We used a machine-learned model to estimate what the named method would give for every value below; these are not calculations or measurements. Some random noise has been added.

Here the segregation energy for a single Al interstitial placed at the nickel monosilicide (MnP type)-on-SiGe (110) interface (remark: an idealized interface) is given by estimated r2SCAN meta-GGA as -2.06 eV.
In this work, the energy of segregation (dopant at the optimal interface site minus dopant in the semiconductor) for a substitutional Se atom at the plane of contact between Ti₂Ga₃ (relaxed from COD 1522704) and germanium (111) (remark: an idealized interface) at the estimated r2SCAN meta-GGA level is -2.4 eV.
We consider Pd at an interstitial site at the buried interface of YPt₂-covered silicon (110) (remark: an idealized interface), for which the estimated r2SCAN meta-GGA solute segregation energy (energy with the dopant at its preferred interface site less that with it in the semiconductor) is -1.0 eV.
Method: estimated r2SCAN meta-GGA; property: segregation energy per atom (most stable interface position minus a position inside the semiconductor); structure: one B atom in place of a host Ge atom at the interface that germanium (110) forms with platinum (remark: an idealized interface); value: -0.5 eV.
For Be at a site normally held by Si in the interfacial region of gallium oxide/Si₃Ge (001) (remark: an idealized interface; a learned potential made the glass), the estimated r2SCAN meta-GGA segregation energy per dopant atom is -0.2 eV.
For the segregation energy per dopant atom for one Al atom in an interstitial position located at the silicon (001)/niobium-germanium boundary (remark: an idealized interface), the estimated r2SCAN meta-GGA value is about -3.0 eV.
Property: segregation energy (dopant energy at the best interface site minus that inside the semiconductor); system: one Ti atom in an interstitial position at the interface that silicon (110) forms with Pt₂Sn₃ (remark: an idealized interface); estimated r2SCAN meta-GGA value: -1.47 eV.
For Ga substituting for Si in the interfacial region of Er₃Si₅/silicon (110) (remark: an idealized interface), the dopant segregation energy (positive if the dopant prefers the semiconductor interior to every interface site) at the estimated r2SCAN meta-GGA level of theory is about -1.0 eV.
For the Sc interstitial at the hafnium oxide/silicon (001) interface (remark: an idealized interface; a learned potential made the glass), we find the estimated r2SCAN meta-GGA interface segregation energy (lowest-energy interface site minus semiconductor bulk site) to be -4.3 eV.
For the segregation energy (negative when the best interface site is more stable than a site inside the semiconductor) for the Hf₅Si₃/germanium (001) heterointerface hosting interstitial Pd (remark: an idealized interface), the estimated r2SCAN meta-GGA value is about -2.39 eV.
If you need the dopant segregation energy (best interface site relative to the semiconductor interior, negative if the interface is preferred) for a single Mn interstitial at the interface of germanium (001) with an overlayer of palladium monosilicide (remark: an idealized interface), estimated r2SCAN meta-GGA gives about -1.9 eV.
The value we adopt for the estimated r2SCAN meta-GGA interfacial dopant segregation energy of the Cl_i defect at the interface of silicon (001) with an overlayer of Hf₂La₂O₇ (remark: an idealized interface; a learned potential made the glass) is -3.4 eV.
With the estimated r2SCAN meta-GGA functional, the interface segregation energy (lowest-energy interface site minus semiconductor bulk site) for As at a site normally held by Ge at the interface of platinum (fcc) on germanium (110) (remark: an idealized interface) works out to -1.04 eV.
The estimated r2SCAN meta-GGA data give the bulk-to-interface segregation energy for a substitutional Se atom at the boundary between SiGe (110) and a film of thallium (remark: an idealized interface) as -2.9 eV.
Within the estimated r2SCAN meta-GGA approximation, the segregation energy (minimum dopant energy over interface sites minus its energy within the semiconductor) for an interstitial Hf atom at the interface of lanthanum on silicon (001) (remark: an idealized interface) takes the value about -1.6 eV.
